Surrogate-model predictions

formula  theory  remark  W_sep [J/m^2]
tetragonal molybdenum disilicide (001) on top of orthorhombic bismuth vanadate (010)  surrogate r²SCAN+rVV10  this method failed a lab check: work of separation  1.87
tungsten(100) (Im-3m) on top of orthorhombic Te2SO7(110)  surrogate r²SCAN+rVV10  this method failed a lab check: work of separation  2.62
orthorhombic palladium monosilicide (111) on top of orthorhombic AlInN2(010) [wurtzite (10-10)]  surrogate r²SCAN+rVV10  this method failed a lab check: work of separation  2.62
orthorhombic hafnium digermanide (001) on top of orthorhombic Ag3Sn(001)  surrogate r²SCAN+rVV10  -  1.57
film of CuZn(110) on valentinite-type antimony trioxide (100)  surrogate r²SCAN+rVV10  this method failed a lab check: a work of adhesion's change between two substrates  0.28
orthorhombic FeAl3Si2(110) on top of cubic iridium(100)  surrogate r²SCAN+rVV10  -  5.3
film of strontium(111) on WSi-terminated W5Si3-type pentatungsten trisilicide (110)  surrogate r²SCAN+rVV10  this method has passed no lab check, and failed one on pairs that react  2.06
tetragonal NbRu(111) on top of cubic Co2MnSn(100)  surrogate r²SCAN+rVV10  -  4.81
orthorhombic vanadium monoboride (010) on top of cubic CoGa(110)  surrogate r²SCAN+rVV10  -  4.27
orthorhombic Nb3B4(101) on top of cubic TmAu(110)  surrogate r²SCAN+rVV10  -  3.21
cubic Nb3Pt(110) on top of orthorhombic iron diarsenide (010)  surrogate r²SCAN+rVV10  this method failed a lab check: work of separation  3
hexagonal Sc5Ge3(0001) on top of hexagonal cadmium sulfide (10-10)  surrogate r²SCAN+rVV10  this method failed a lab check: work of separation  1.88
tetragonal calcium peroxide (001) on top of cubic cesium fluoride (100)  surrogate r²SCAN+rVV10  -  0.36
P63/mmc Ti2AlC(0001) on Im-3m Cs(110)  surrogate r²SCAN+rVV10  -  0.71
Cmcm TaB(010) on Fm-3m BaTe(100)  surrogate r²SCAN+rVV10  this method failed a lab check: work of separation  1.48
cubic ZrRu(110) on top of cubic trivanadium silicide (110)  surrogate r²SCAN+rVV10  -  4.59
P6422 TaSi2(0001) on R-3m Sb(0001)  surrogate r²SCAN+rVV10  -  1.29
cubic vanadium dihydride (111) on top of hexagonal YGa2(10-11)  surrogate r²SCAN+rVV10  -  1.89
orthorhombic nickel monosilicide (011) on top of cubic sodium oxide (111)  surrogate r²SCAN+rVV10  this method failed a lab check: work of separation  1.49
orthorhombic platinum silicide (101) on top of hexagonal Zr5Ge3(10-10)  surrogate r²SCAN+rVV10  -  3.76
cubic NdZn(110) on top of monoclinic Ni3Sn4(001)  surrogate r²SCAN+rVV10  -  2.27
hexagonal iron monostannide (10-10) on top of trigonal samarium oxysulfide (0001)  surrogate r²SCAN+rVV10  this method failed a lab check: work of separation  1.23
Fm-3m Cu(110) on P6422 TaSi2(10-10)  surrogate r²SCAN+rVV10  -  3.34
film of gallium(010) on Y-terminated aluminium diboride-type yttrium diboride (11−21)  surrogate r²SCAN+rVV10  this method has passed no lab check, and failed one on pairs that react  2.22
cubic nickel oxide (100) on top of monoclinic lead sesquioxide (10-1)  surrogate r²SCAN+rVV10  -  1.11
hexagonal PtSb(10-11) on top of trigonal platinum ditelluride (0001)  surrogate r²SCAN+rVV10  -  0.96
cubic lanthanum oxide (110) on top of orthorhombic barium magnesium fluoride (010)  surrogate r²SCAN+rVV10  -  1.24
Fm-3m NaF(100) on P63mc MgTe(10-10)  surrogate r²SCAN+rVV10  -  0.48
cubic Mo3Ge(100) on top of cubic thorium monoselenide (100)  surrogate r²SCAN+rVV10  -  2.32
cubic calcium fluoride (111) on top of tetragonal calcium molybdate (112)  surrogate r²SCAN+rVV10  -  0.72
orthorhombic TaNi3(010) on top of hexagonal zinc(0001)  surrogate r²SCAN+rVV10  -  3.45
P6222 NbGe2(0001) on P42/mnm MoO2(101)  surrogate r²SCAN+rVV10  -  2.12